Estimated by a model fitted to DFT

crystal  theory  remark  interfacial work of separation [J m⁻²]
Cmcm ZrGe2(021) on I-42d CuInS2(110)  estimated r²SCAN+rVV10  this method failed a lab check: work of separation  0.89
monoclinic TaTe₂(20-1)/cubic LuNiSb(110) stack  estimated r²SCAN+rVV10  this method failed a lab check: work of separation  0.99